ML estimates for materials that may not exist:

formula	symmetry	case	theory	remark	result
AlₓGa₁₋ₓSb (x = 0.875)/In₀.₈₁₂₅Al₀.₀₆₂₅Ga₀.₁₂₅P heterostructure, pseudomorphic on AlAs₀.₆₂₅Sb₀.₃₇₅(001)	-	-	ML-HSE06 with spin–orbit coupling	this method failed a lab check	conduction band step from Al₀.₈₇₅Ga₀.₁₂₅Sb to In₀.₈₁₂₅Al₀.₀₆₂₅Ga₀.₁₂₅P -0.42 eV
cubic PbTe(100) on SiC(110) [F4̄3m]	-	-	ML-r²SCAN+rVV10 with HSE06 band edges	-	valence band step from SiC to PbTe 1.05 eV
Rb₄LiCa₈TeCl₁₉	P1, no. 1	-	ML-HSEsol	-	formation energy -2.48 eV/atom
cubic Co₂MnSi(110)/rhombohedral Bi₂Te₃(0001)	-	-	ML-r²SCAN+rVV10 with HSE06 band edges	this method failed a lab check	Schottky barrier Φn -0.72 eV
NiCu₂Al₇ (1 1 0) surface	Ccc2, no. 37	-	ML-r²SCAN	-	WF 4.29 eV
Mg3CdIn8S16	P2/m	-	ML-HSE	-	estimated band-gap energy 1.89 eV
Sn(100)/baddeleyite-structured ZrO₂(1̄11)	-	-	ML-r²SCAN+rVV10 with HSE06 band edges	-	Schottky barrier Φn 1.33 eV
Ba₂Ca₂P₂Se	I4/mmm, no. 139	-	ML-r²SCAN	-	r2SCAN electronic dielectric constant 7.33
non-crystalline Zn–Sn–Li–O (19.2 at.% Zn, 18.4 at.% Sn, 4.2 at.% Li and 58.2 at.% O)	-	-	ML-r²SCAN	a learned potential made the glass	static dielectric constant 14.2
BeNbB4	Pmmn	(101) surface	ML-r²SCAN	-	WF 4.41 eV
non-crystalline GaSiSeS (atomic ratio Ga:Si:Se:S = 18:14:57:11)	-	-	ML-r²SCAN with HSE06's shift	a learned potential made the glass; this method failed a lab check	estimated optical band gap (Tauc) 1.87 eV
Mg₄Zr₂AlGe	P6̄m2, no. 187	-	ML-r²SCAN	-	free-carrier plasma frequency 3.49 eV
Hf₂O₃Se	P4/nmm, no. 129	-	ML-r²SCAN+rVV10	-	B0 168 GPa
Ge(SeO₃)₂	P2₁/c, no. 14	N dopant on an O site	ML-DD-RSH-CAM	further charges may be stable	(−/0) acceptor level above the valence band 3.83 eV
MgGa2SiAs4	I-42m	Sn on Ga's site	ML-HSE	further charges may be stable	(0/+) donor level above the valence band 1.60 eV
K3PS4	I-43m	-	ML-r²SCAN and r²SCAN+rVV10	-	ε(0) 7.1